Rough figures, taken from calculations and perturbed at random

{"formula": "Ga1 In1 O4 Zn1", "sg": "P2/m", "case": "zinc–tin complex (ZnGa–SnGa), an ordered alloy", "xc": "approximate HSE06", "binding energy Eb (positive if bound) for neutral pair from neutral constituents [eV]": 2.69}
{"formula": "ferroelectric orthorhombic HfO₂", "case": "tantalum–nitrogen complex (TaHf–NO)", "xc": "approximate HSE06", "binding energy Eb (positive if bound) for N_O²⁺ + Ta_Hf⁺ -> (N_O-Ta_Hf)³⁺ [eV]": 0.11}
{"formula": "β-Ga₂O₃", "sg": "C2/m", "case": "vacancy–calcium complex (VO–CaGa)", "xc": "approximate HSE06", "binding energy Eb (positive if bound) for Ca_Ga⁰ + Vac_O²⁺ -> (Ca_Ga-Vac_O)²⁺ [eV]": 0.41}
{"formula": "zinc-blende Si₀.₅Ge₀.₅", "case": "vacancy–tin complex (VGe–SnGe), an ordered alloy", "xc": "approximate HSE06", "remark": "Sn_Ge–v_Ge(0) can rearrange into a lower defect; Sn_Ge(0) can rearrange into a lower defect; v_Ge(0) can rearrange into a lower defect", "binding energy Eb (positive if bound) for Sn_Ge⁰ + Vac_Ge⁰ -> (Sn_Ge-Vac_Ge)⁰ [eV]": 0.61}